# Predictions of a model fitted to DFT for materials that may not exist

| compound | space group | system | method | remark | result |
|---|---|---|---|---|---|
| tetragonal Zn4TaHf3 | P4/mmm | - | ML-DFT (r2SCAN) | - | predicted band gap 0.00 eV |
| monoclinic InCaGe | C2/m | - | ML-DFT (r2SCAN) | - | bulk modulus 47.0 GPa |
| triclinic Ga2Mg13 | P-1 | - | ML-DFT (r2SCAN) | - | plasma frequency 5.44 eV |
| trigonal Ba2CaAs2 | P-3m1 | - | ML-DFT (r2SCAN) | - | energy of formation -1.26 eV per atom |
| monoclinic Ga3Mn4Au | Cc | - | ML-DFT (r2SCAN) | - | plasma frequency 2.75 eV |
| orthorhombic In5La3 | Cmcm | - | ML-DFT (r2SCAN) | - | plasma frequency 2.24 eV |
| monolayer HfSe2 on IrTe2 | - | - | ML-r2SCAN+rVV10 | - | unrelaxed work of separation 0.28 J/m² |
| TiSi2(111) [Fddd] deposited on trigonal La2O3(0001) | - | - | ML-r2SCAN+rVV10 with HSE06 band edges | this method failed a lab check | electron barrier 1.85 eV |
| amorphous As24Ge21S55 | - | - | ML-r2SCAN+rVV10 | a learned potential made the glass | Young's modulus 18.4 GPa |
| YbZrSb2 | Cmcm | (100) surface | ML-DFT (r2SCAN) | - | work function 4.17 eV |
| melt-quenched amorphous WHfTe (atomic ratio W:Hf:Te = 51:35:14) | - | - | ML-DFT (r2SCAN) | a learned potential made the glass; the modulus is about 15% above a fully relaxed glass's | Young's modulus 118 GPa |
| melt-quenched amorphous CO (atomic ratio C:O = 97:3, ρ = 2.588 g/cm³) | - | - | ML-r2SCAN+rVV10 | a learned potential made the glass | formation energy 0.52 eV/atom |
| orthorhombic ScY4Se2 | Cmcm | neutral vacancy on the selenium sublattice (VSe), Se-rich | ML-DFT (r2SCAN) | - | defect formation energy 4.57 eV |
| crystalline Ir3Ru/a-HfO2 interface, interfacial oxygen 4.5 nm⁻² | - | - | ML-DFT (r2SCAN) | a learned potential made the glass | unrelaxed work of separation 1.75 J/m² |
| crystalline Nb3Cr/a-SiO2 interface | - | - | ML-DFT (r2SCAN) | a learned potential made the glass; this method failed a lab check | effective work function 3.92 eV |
| triclinic AlLaAs3 | P-1 | - | ML-hybrid DFT (HSE06) | - | predicted band gap 0.38 eV |